Surrogate-model predictions for materials that may not exist.

Calculations on a neutral Si vacancy in Mo5Si (space group P-3m1) (Si-rich) with ML-DFT (r2SCAN) yield an energy of formation of 3.01 eV. Calculations on a neutral S-site vacancy (VS) in cubic CdCr2S4 (cadmium chromium sulfide) (space group Fd-3m) (S-rich growth conditions) with ML-DFT (r2SCAN) yield an energy of formation of 3.19 eV. Calculations on a neutral C-site vacancy (VC) in rhombohedral Hf3Ta2C5 (space group R-3m) (C-rich growth conditions) with ML-DFT (PBEsol) yield an energy of formation of 0.80 eV. With ML-DFT (r2SCAN), we obtain for a neutral Sn-site vacancy (VSn) in orthorhombic Ba2Zn2Sn (space group Cmmm) (Sn-rich growth conditions) an energy of formation of 1.66 eV. With ML-DFT (r2SCAN), we obtain for a neutral Sc-site vacancy (VSc) in monoclinic Sc4Mg3Co2 (space group P2/m) (Sc-rich growth conditions) an energy of formation of 2.01 eV. Calculations on a neutral Cu-site vacancy (VCu) in cubic HfPdCuAl (space group F-43m) (Cu-rich growth conditions) with ML-DFT (r2SCAN) yield an energy of formation of 0.55 eV. Calculations on a neutral W-site vacancy (VW) in orthorhombic TiW3 (space group Cmcm) (W-rich growth conditions) with ML-DFT (r2SCAN) yield an energy of formation of 3.54 eV. Calculations on a neutral Ni-site vacancy (VNi) in hexagonal ErNi3Ga2 (space group P-62m) (Ni-rich growth conditions) with ML-DFT (r2SCAN) yield an energy of formation of 1.05 eV.